Machine-learning estimates, not calculations

{"formula": "Fd-3m SrPd2(111) on Pnna SnWO4(010)", "xc": "surrogate r²SCAN+rVV10", "remark": "this method failed a lab check: work of separation", "work of separation [J/m²]": 2.56}
{"formula": "Co2AlSi2(0001) [P-3m1]/Nb3Si2(100) [P4/mbm]", "xc": "surrogate r²SCAN+rVV10", "work of separation [J/m²]": 3.63}
{"formula": "Pd7Se2(10-1) [P21/c]/WO3(001) [P4/nmm]", "xc": "surrogate r²SCAN+rVV10", "remark": "this method failed a lab check: work of separation", "work of separation [J/m²]": 0.73}
{"formula": "ZrTe(10-10) [P-6m2]/Cu3VSe4(110) [P-43m]", "xc": "surrogate r²SCAN+rVV10", "remark": "this method failed a lab check: work of separation", "work of separation [J/m²]": 0.56}
{"formula": "P42/mnm TaO2(101) on R-3m NaHF2(01-12)", "xc": "surrogate r²SCAN+rVV10", "remark": "this method failed a lab check: work of separation", "work of separation [J/m²]": 1.28}
{"formula": "Ir(001) bonded to CoSi2(111)", "xc": "surrogate r²SCAN+rVV10", "remark": "this method has passed no lab check, and failed one on pairs that react", "work of separation [J/m²]": 4.92}
{"formula": "Hf5Te4(110) [I4/m]/TiC(100) [Fm-3m]", "xc": "surrogate r²SCAN+rVV10", "work of separation [J/m²]": 1.36}
{"formula": "Hf3Te2(001) [I4/mmm]/SiS2(110) [Ibam]", "xc": "surrogate r²SCAN+rVV10", "remark": "this method failed a lab check: work of separation", "work of separation [J/m²]": 0.2}